# ML estimates for materials that may not exist (not first-principles results)

compound & symmetry & method & elastic tensor component C$_{33}$ [GPa] \\
\hline
monoclinic Pr$_3$MnAl$_8$ZnAg$_3$ & C2 & ML-DFT (r2SCAN) & 144 \\
LaVSb2 & R-3m & ML-DFT (r2SCAN) & 101 \\
tetragonal Pd$_5$Si$_4$ & I4/mmm & ML-DFT (r2SCAN) & 242 \\
tetragonal La$_2$Ru$_2$GeSi & P4mm & ML-DFT (r2SCAN) & 67 \\
rhombohedral Bi$_2$Sb$_2$S$_3$Se$_3$ & R3m & ML-r2SCAN+rVV10 and r2SCAN & 35 \\
Mg4CuLi2 & P21212 & ML-DFT (r2SCAN) & 70 \\
Ca3Dy2Mg3H6O12 & Pna21 & ML-DFT (r2SCAN) & 179 \\
rhombohedral NaHoSe$_2$ & R$\bar{3}$m & ML-r2SCAN+rVV10 & 71 \\